# Neural-network predictions for materials that may not exist (not calculations)

compound; symmetry; case; method; remark; result
PtNiCaB metallic glass (atomic ratio Pt:Ni:Ca:B = 38:37:5:20); -; -; ML-DFT-r2SCAN; a learned potential made the glass; energy of formation from the elements -0.23 eV/atom
potassium calcium chromium oxide K4CaCr3O12; P-3, trigonal; -; ML-DFT-HSE06; -; enthalpy of formation -2.06 eV/atom
Hf2ThZn5Cu4Rh10; I-42m, tetragonal; -; ML-DFT-r2SCAN; -; shear modulus 64 GPa
Zn(0001) on Ca-ended CaTiO3(010); -; -; ML-r2SCAN+rVV10; this method failed a lab check; work of interfacial separation per unit area 0.77 J/m2
Fe(110)/Li2Se(110) interface; -; -; ML-r2SCAN+rVV10; this method failed a lab check; interface separation energy 1.23 J/m2
Na4Li4Mg3Be3O10; P-1; -; ML-DFT-r2SCAN; -; bulk modulus B 94 GPa
intermetallic YScNi; Pnma, orthorhombic; -; ML-DFT-r2SCAN; -; room-temperature resistivity 106 micro-ohm cm
Os/3C-SiC(001) interface; -; -; ML-DFT-r2SCAN; -; γ_int 2.35 J/m2
Lu5Si3/AlGaN2(0001) interface; -; -; ML-r2SCAN with HSE06 band edges; this method failed a lab check; n-type Schottky barrier height 0.88 eV
Li(110) on CeO2(110); -; -; ML-r2SCAN+rVV10 with HSE06 band edges; -; n-type Schottky barrier height 0.65 eV
Ba10CuB5N12; I-42m, tetragonal; -; ML-r2SCANh; -; predicted E_g 2.10 eV
Cd2Sn2SbP3; C2, monoclinic; -; ML-GW (G₀W₀@r2SCAN); -; predicted E_g 0.74 eV
amorphous Sb22Si26S7Te20Se25; -; -; ML-r2SCAN+D3; a learned potential made the glass; form. energy -0.13 eV/atom
ZrScMo4C13; I4/m; -; ML-DFT-r2SCAN; -; bulk modulus B 258 GPa
radium actinium molybdenum oxide RaAc2MoO6; R3m, rhombohedral; -; ML-r2SCAN+U; -; shear modulus 42.1 GPa
Ca-doped Co at 500 K; -; -; ML-DFT-r2SCAN; -; Gibbs energy of GB segregation -1.50 eV
amorphous Zr65Si18Bi17 oxide; -; -; ML-DFT-r2SCAN; a learned potential made the glass; dielectric constant κ (static) 19.8
La3AlO6; Cmc21; Al on La's site, in the growth that favours it most; ML-r2SCAN with HSE06 band edges; further charges may be stable; defect formation energy E^f for a mid-gap Fermi level 2.49 eV
Sb in Rh at 600 K; -; -; ML-DFT-r2SCAN; -; Gibbs energy of GB segregation -0.67 eV
strontium sulfide SrS; Fm-3m, cubic; (100) facet, from the bulk band edges; ML-DFT-HSE06; -; E_vac − E_VBM 5.19 eV
AlInAsP(131) surface; Fmm2, orthorhombic; -; ML-BEEF-vdW, on RPBE's structures; -; energy of adsorption E_ad of oxygen at the BEEF-vdW level -0.16 eV
film of NiSi(001) on MgO(100); -; -; ML-r2SCAN+rVV10 with HSE06 band edges; this method failed a lab check; n-type Schottky barrier height 2.64 eV
indium carbide In3C2; P2/m, monoclinic; (In_C + C_In) defect complex, charge: 0; ML-DFT-r2SCAN; -; formation energy of a close antisite pair 3.55 eV
Rb3Li2Al5H14; Pnma; -; ML-DFT-r2SCAN; -; optical dielectric constant 3.37
single-layer MoSSe (Se side down)/RhTe2; -; -; ML-r2SCAN+rVV10 with HSE06 band edges; this method failed a lab check; n-type Schottky barrier height 1.19 eV
amorphous Si66B25Mo9 oxide; -; -; ML-r2SCAN+rVV10; a learned potential made the glass; volumetric mass density 2.38 g/cm3
WSiB metallic glass (atomic ratio W:Si:B = 76:6:18); -; -; ML-DFT-r2SCAN; "a learned potential made the glass; the modulus is about 15% above a fully relaxed glass's"; tensile modulus 253 GPa
cadmium cobalt oxide Cd2CoO4; Fd-3m, cubic; temperature: 300 K; ML-r2SCAN+U; -; lattice thermal conductivity κ_pure of isotopically pure material 8.4 W/m·K
Ca2Zn2ThSi3O12; P2; -; ML-DFT-r2SCAN; -; CBM effective mass 0.50 m_e
crystalline Ru3Ir on an a-Al2O3 substrate; -; -; ML-DFT-r2SCAN; a learned potential made the glass; work of separation W_sep without relaxation 1.34 J/m2
Y2Lu3O4F7; P1, triclinic; neutral vacant oxygen site (Va_O), O-rich limit; ML-DFT-r2SCAN; -; ΔE_f 6.88 eV
single-layer phosphorene/Ru(11-20); -; -; ML-r2SCAN+rVV10; -; ideal work of separation (unrelaxed) 6.09 J/m2